Output of a DFT surrogate for materials that may not exist (not first-principles results).

ML-HSE06 run on EuRhF6 [Fm-3m] finished: estimated band-gap energy = 2.23 eV
ML-HSE06 run on Rb2CdF2Cl2 [I4/mmm, tetragonal] finished: estimated band-gap energy = 5.44 eV
ML-HSE06 run on Ba3TmAl9O18 [P63/m, hexagonal] (remark: 4f levels left out) finished: estimated band-gap energy = 6.30 eV
ML-HSE06 run on KAg3TiTe4 [P-43m, cubic] finished: estimated band-gap energy = 1.84 eV
ML-HSE06 run on La5Lu2NiSb4S5 [R3] finished: estimated band-gap energy = 0.18 eV
ML-GW (G₀W₀@r2SCAN) run on ZrVN3 [C2/c, monoclinic] finished: estimated band-gap energy = 2.18 eV
ML-HSE06 run on PdHf15O32 [C2, monoclinic] finished: estimated band-gap energy = 3.37 eV
ML-HSE06 run on LiScH2Br8 [P-1] finished: estimated band-gap energy = 3.14 eV
ML-HSE06 run on Na2KGaSb2 [Ibam, orthorhombic] finished: estimated band-gap energy = 0.90 eV
ML-HSE06 run on RbNaAgBiCl6 [P21/c, monoclinic] finished: estimated band-gap energy = 3.80 eV
ML-HSE06 run on BaCu3O4 [Pm-3n] finished: estimated band-gap energy = 1.96 eV
ML-HSE06 run on KY2AgSe4 [Cmcm] finished: estimated band-gap energy = 1.95 eV
an ML model of an optimally tuned hybrid run on C6H10FNO4 [P-1, triclinic] finished: estimated band-gap energy = 8.65 eV
ML-HSE06 run on Cs3Y2NpS6 [C2/m] finished: estimated band-gap energy = 1.79 eV
ML-HSE06 run on Ba3Bi3TaO12 [R-3m, rhombohedral] finished: estimated band-gap energy = 0.00 eV
ML-HSE06 run on Ba3Ga3VSi2O14 [P321, trigonal] finished: estimated band-gap energy = 4.13 eV
ML-HSE06 run on CoPd2ZrO6 [Cmmm] finished: estimated band-gap energy = 0.46 eV
ML-DD-r2SCANH with spin-orbit coupling run on NiTiGe3O9 [Cmcm, orthorhombic] finished: estimated band-gap energy = 4.32 eV
ML-HSE06 run on C15H18BrNO3 [P21, monoclinic] finished: estimated band-gap energy = 4.61 eV
ML-GW (G₀W₀@HSE06) run on BaSr9Ca3Pb3Se12S4 [Cc, monoclinic] finished: estimated band-gap energy = 3.23 eV
ML-HSE06 run on CsGeSiO4·H2O [Pna21, orthorhombic] finished: estimated band-gap energy = 5.73 eV
ML-HSE06 run on LiAsSe2 [Pm] finished: estimated band-gap energy = 0.78 eV
ML-HSE06 run on Mg6Zr18Nb3N31 [Imm2, orthorhombic] finished: estimated band-gap energy = 0.00 eV
ML-HSE06 run on BaCaMnS3 [Pnma, orthorhombic] finished: estimated band-gap energy = 2.79 eV